Estimated by a model fitted to DFT

Calculations on Im-3m Ir3Ge7(100) on Im-3m Mo(100) with ML-r2SCAN+rVV10 yield a work of interfacial separation of 4.17 J m⁻². Calculations on I4/mmm NbGa3(101) on Fm-3m Rh(111) with ML-r2SCAN+rVV10 yield a work of interfacial separation of 4.29 J m⁻². Calculations on a film of fcc Cu (111) on orthorhombic ScAlN2 (010) [wurtzite (10-10)] with ML-r2SCAN+rVV10 (remark: this method failed a lab check: work of separation) yield a work of interfacial separation of 1.97 J m⁻². Calculations on a film of cubic LaPt2 (110) on cubic AgSbF6 (110) with ML-r2SCAN+rVV10 (remark: this method failed a lab check: work of separation) yield a work of interfacial separation of 4.04 J m⁻². With ML-r2SCAN+rVV10, we obtain for a film of B2 HoMg (110) on anti-ThCr2Si2-type Gd2BiO2 (001) a work of interfacial separation of 2.29 J m⁻². Calculations on a film of tetragonal Nb21S8 (110) on hexagonal Mg (10-10) with ML-r2SCAN+rVV10 yield a work of interfacial separation of 2.5 J m⁻². With ML-r2SCAN+rVV10, we obtain for a film of triclinic HfZrO4 (001) [baddeleyite (001)] on cubic Sc4C3 (100) a work of interfacial separation of 2.33 J m⁻². With ML-r2SCAN+rVV10, we obtain for Hf (0001) deposited on Pd-terminated PdCoO2 (0001) (remark: this method has passed no lab check, and failed one on pairs that react) a work of separation (WoS) of 6.06 J m⁻².